# Estimates from a network trained on simulations for known or invented materials

| formula | space group | case | theory | remark | result |
|---|---|---|---|---|---|
| AgInGeTe₄ | No. 82 | Al on the Ge site (AlGe), in the growth regime where the defect forms most readily | ML-r2SCAN+rVV10 with HSE06 band edges | further charges may be stable | formation energy with Fermi level in mid gap 0.0 eV |
| Sb4(P2Se6)3 | P21/c | interstitial H, in the growth that favours it most | ML-r2SCAN+rVV10 with HSE06 band edges | further charges may be stable | formation energy with Fermi level in mid gap 1.2 eV |
| SrMgSbF | No. 129 | H interstitial defect (Hᵢ), in the growth regime where the defect forms most readily | ML-r2SCAN with HSE06 band edges | further charges may be stable | formation energy with Fermi level in mid gap 1.6 eV |
| SiC | F-43m | Al on Si's site | an ML model of the study of a defect (r2SCAN, against HSE06's band edges) | further charges may be stable | defect's formation energy in mid-gap, under the growth that favours it 1.1 eV |
| α-dibismuth trimolybdenum dodecaoxide | - | Sn on the Bi site (SnBi), in the growth regime where the defect forms most readily | ML-r2SCAN with HSE06 band edges | further charges may be stable | formation energy with Fermi level in mid gap 1.2 eV |
| t-lanthanum orthoniobate | - | Pt on the Nb site (PtNb), in the growth regime where the defect forms most readily | ML-r2SCAN with HSE06 band edges | further charges may be stable | formation energy with Fermi level in mid gap 1.3 eV |
| Hf2B2O7 | P-1 | Mn on Hf's site, in the growth that favours it most | ML-r2SCAN with HSE06 band edges | further charges may be stable | formation energy with Fermi level in mid gap 0.6 eV |
| Cs₂MgZnP₂ | No. 72 | P vacancy (VP), in the growth regime where the defect forms most readily | ML-r2SCAN with HSE06 band edges | further charges may be stable | formation energy with Fermi level in mid gap 1.0 eV |
| strontium metasilicate | No. 15 | H interstitial defect (Hᵢ), in the growth regime where the defect forms most readily | ML-r2SCAN with HSE06 band edges | further charges may be stable | formation energy with Fermi level in mid gap 1.1 eV |
| MgCd3S4 | P-43m | F on S's site | an ML model of the study of a defect (r2SCAN+rVV10, against HSE06's band edges, with one trapped carrier's self-interaction removed) | further charges may be stable | defect's formation energy in mid-gap, under the growth that favours it 1.2 eV |
| ditin trisulfide | No. 62 | F on the S site (FS), in the growth regime where the defect forms most readily | ML-r2SCAN+rVV10 with HSE06 band edges | further charges may be stable | formation energy with Fermi level in mid gap 0.6 eV |
| bismuth(III) selenite | No. 14 | F on the O site (FO), in the growth regime where the defect forms most readily | ML-r2SCAN with HSE06 band edges | further charges may be stable | formation energy with Fermi level in mid gap 0.8 eV |
| Ag₂HgSiTe₂S₂ | No. 42 | Te vacancy (VTe), in the growth regime where the defect forms most readily | ML-r2SCAN with HSE06 band edges | further charges may be stable | formation energy with Fermi level in mid gap 1.0 eV |
| orthorhombic barium metasilicate | - | Al on the Si site (AlSi) | an ML model of the study of a defect (r2SCAN, against HSE06's band edges) | further charges may be stable | defect's formation energy in mid-gap, under the growth that favours it 0.4 eV |
| Cd₂SnSiP₄ | No. 82 | B on the Si site (BSi) | an ML model of the study of a defect (r2SCAN+rVV10, against HSE06's band edges) | further charges may be stable | defect's formation energy in mid-gap, under the growth that favours it 1.2 eV |
| YLuO₃ | No. 185 | O vacancy (VO), in the growth regime where the defect forms most readily | ML-r2SCAN with HSE06 band edges | further charges may be stable | formation energy with Fermi level in mid gap -1.8 eV |